Surrogate-model predictions

When P at a site normally held by Ge with Zn substituting for Ge as its nearest neighbour in germanium is calculated with ML-estimated HSE06, the binding energy at E_F = the conduction band's bottom is 0.9 eV.

When a single O interstitial in the first coordination shell of one Pd atom in place of a host C atom in 4H-SiC is calculated with surrogate HSE06, the binding energy (positive if they attract) (Pd_C(-1) + O_i(-2) → Pd_C–O_i(-3)) is 0.29 eV.

When Ba on Zr's site next to Hf on Zr's site in monoclinic ZrO2 (space group P21/c) is calculated with estimated HSE06, the charge-conserving binding energy for Ba_Zr(-2) + Hf_Zr(0) → Ba_Zr–Hf_Zr(-2) is 0.03 eV.

When the Al_Mg-La_Mg pair in rock-salt MgO is calculated with ML-predicted HSE06, the binding energy with pair and constituents neutral is 0.16 eV.

We ran ML-predicted HSE06 on C on O's site next to a vacancy of In in bixbyite In2O3 (space group Ia-3) and found that its binding energy associated with C_O(+5) + v_In(0) → C_O–v_In(+5) is 5.61 eV.

We ran ML-HSE06 on germanium in place of one gallium atom next to selenium replacing an oxygen atom in beta-Ga2O3 (space group C2/m) and found that its binding energy of the complex formed via Ge_Ga(+1) + Se_O(+2) → Ge_Ga–Se_O(+3) is -0.97 eV.

When the Ta_Al substitutional defect as a nearest neighbour of one Y atom in place of a host Al atom in wurtzite AlN (space group P63mc) is calculated with ML-estimated HSE06, the binding energy, neutral complex from neutral partners is 0.39 eV.

When the Cu_i-H_i complex in hexagonal La2O3 is calculated with ML-predicted HSE06, the reaction energy gain for Cu_i(+1) + H_i(+1) → Cu_i–H_i(+2) is 0.13 eV.

We ran ML-HSE06 on a complex of Ga in place of one O atom and a Sr_Zr substitution in zircon-type ZrSiO4 and found that its reaction energy gain for Ga_O(0) + Sr_Zr(-2) → Ga_O–Sr_Zr(-2) is 0.48 eV.

We ran ML-estimated HSE06 on a nearest-neighbor pair of a fluorine atom at an interstitial site and tantalum on the hafnium site in HfZrO4 (space group Pc) (an ordered alloy) and found that its fixed-charge binding energy for Ta_Hf(+1) + F_i(+1) → Ta_Hf–F_i(+2) is -0.17 eV.

When Re substituting for Si immediately neighbouring the Si monovacancy in α-quartz SiO2 is calculated with surrogate HSE06, the pair binding energy at total charge +3 is 0.87 eV.

We ran ML-HSE06 on N on C's site next to Y on C's site in cubic diamond (C) and found that its binding energy for E_F pinned at the conduction band's bottom is 2.13 eV.

When Be on the In site next to Sc on the In site in zinc-blende InP is calculated with ML-estimated HSE06, the binding energy associated with Be_In(-1) + Sc_In(0) → Be_In–Sc_In(-1) is -0.01 eV.

We ran estimated HSE06 on a nearest-neighbor pair of a Sb atom occupying a Ga site and La on the Ga site in wurtzite GaN and found that its energy released by the reaction La_Ga(0) + Sb_Ga(+2) + e⁻ → La_Ga–Sb_Ga(+1) is 0.06 eV.

When interstitial Li beside substitutional C on the Hf sublattice in monoclinic HfO2 is calculated with estimated HSE06, the binding energy (Fermi level at the host's own trapped hole's level) is 0.58 eV.

We ran estimated HSE06 on a single Bi atom replacing Si directly beside Ni occupying one Si site in diamond cubic Si (space group Fd-3m) and found that its equilibrium binding energy at the valence band's top is -0.01 eV.

When Al on Sr's site next to Sb on Sr's site in tetragonal SrTiO3 is calculated with ML-estimated HSE06, the neutral complex dissociation energy is 0.38 eV.

We ran ML-HSE06 on a nearest-neighbor pair of Zn replacing an Al atom and K replacing an Al atom in α-Al2O3 and found that its energy released by the reaction K_Al(0) + Zn_Al(-1) → K_Al–Zn_Al(-1) is 0.6 eV.

We ran ML-predicted HSE06 on Mg occupying one Ga site directly beside the Cu interstitial in zinc-blende GaAs and found that its neutral complex dissociation energy is 1.85 eV.

When an interstitial N atom in the first coordination shell of interstitial Cr in rhombohedral LaAlO3 is calculated with surrogate HSE06, the binding energy in the neutral charge state is 2.41 eV.

When a nearest-neighbor pair of Y at a Hf site and Ge substituting for Hf in HfSiO4 (space group I41/amd) is calculated with estimated HSE06, the binding energy of the neutral pair is 0.51 eV.

When the F_Se-O_Se complex in 2H-WSe2 (space group P63/mmc) is calculated with ML-HSE06, the charge-neutral pair binding energy is 0.37 eV.

We ran estimated HSE06 on interstitial Co next to interstitial Fe in zinc-blende GaP and found that its binding energy of the complex formed via Co_i(0) + Fe_i(0) → Co_i–Fe_i(0) is 0.36 eV.

We ran ML-predicted HSE06 on Ti on Zn's site next to Y on Ga's site in InGaZnO4 (space group P2/m) (an ordered alloy) and found that its binding energy evaluated at the conduction band's bottom is 0.13 eV.

We ran ML-estimated HSE06 on K on Be's site next to interstitial N in wurtzite BeO and found that its energy gain upon K_Be(0) + N_i(+1) → K_Be–N_i(+1) is 2.34 eV.

We ran surrogate HSE06 on Nb substituting for Sn with an extra C atom between lattice sites as its nearest neighbour in rutile SnO2 (space group P42/mnm) and found that its association energy for Nb_Sn(+1) + C_i(0) → Nb_Sn–C_i(+1) is 0.66 eV.

When the Hf_Ce substitutional defect adjacent to Ga on the Ce sublattice in fluorite CeO2 is calculated with ML-HSE06, the binding energy for Ga_Ce(0) + Hf_Ce(+1) → Ga_Ce–Hf_Ce(+1) is 0.59 eV.